- HfVO4Cl in C2/m: ML-DFT (r2SCAN) CBM effective mass 1.72 m_0
- MoGe₂(100) on top of CaSe(100): ML-r2SCAN+rVV10 with HSE06 band edges (remark: this method failed a lab check) Schottky barrier height for electrons 1.32 eV
- WSe₂ in #194, selenium-site nitrogen: ML-DD-RSH-CAM (remark: further charges may be stable) ε(0/-) − Ev 0.29 eV
- amorphous Si59Sc41 oxynitride with 34% N: ML-hybrid DFT (HSE06) (remark: a learned potential made the glass) predicted bandgap with tail states 4.20 eV
- β-Al₀.₇₅Ga₁.₂₅O₃/β-Al₀.₂₅In₀.₂₅Ga₁.₅O₃ heterojunction (substrate: β-Al₀.₅Ga₁.₅O₃(010)): an ML model of a dielectric-dependent hybrid with spin–orbit coupling (remark: this method failed a lab check) CBO (β-Al₀.₂₅In₀.₂₅Ga₁.₅O₃ − β-Al₀.₇₅Ga₁.₂₅O₃) -0.84 eV
- YLaGa(101) slab in #62: an ML model of the study of adsorption in HSE06 (starting from r2SCAN's structures) energy of adsorption of NH₃ from the Heyd–Scuseria–Ernzerhof (HSE06) functional -1.00 eV
- Th₃In₂C in #213: ML-DFT (r2SCAN) E_form -0.39 eV/atom
- amorphous Si₀.₆₁H₀.₂₇N₀.₁₂ (1.936 g/cc): ML-r2SCAN+rVV10 (remark: a learned potential made the glass) Young's modulus (Y) 68 GPa
- largely disordered IrTi on top of amorphous Al₂O₃: ML-DFT (r2SCAN) (remark: a learned potential made the glass) unrelaxed W_sep 3.75 J/m^2
- TaRuS₄ bilayer: ML-r2SCAN+rVV10 (remark: this method failed a lab check) work of separation 0.364 J/m^2
- GaAs0.1875Sb0.8125/Cd0.6875Mg0.3125Se0.875Te0.125 on AlAs(001): ML-HSE06 with spin–orbit coupling (remark: this method failed a lab check) CBO (Cd₀.₆₈₇₅Mg₀.₃₁₂₅Se₀.₈₇₅Te₀.₁₂₅ − GaAs₀.₁₈₇₅Sb₀.₈₁₂₅) -0.46 eV
- LaAlO3/NaSbO3 on BiAl0.75Lu0.25O3(001): an ML model of a dielectric-dependent hybrid with spin–orbit coupling (remark: this method failed a lab check) VBO (LaAlO₃ − NaSbO₃) 0.87 eV
- HgMn(SThN)₄ in #82: ML-DFT (r2SCAN) hole effective mass mh* 2.44 m_0
- Li2CoN in P-3m1, (0001) surface: ML-DFT (r2SCAN) work function φ 2.44 eV
- ML BiOBr/ZrC(100) interface: ML-r2SCAN+rVV10 unrelaxed work of adhesion 0.38 J/m^2
- FrSbO₃(112̄0) slab in #148, from the bulk band edges: ML-DFT (r2SCAN) valence band maximum below the vacuum level 6.36 eV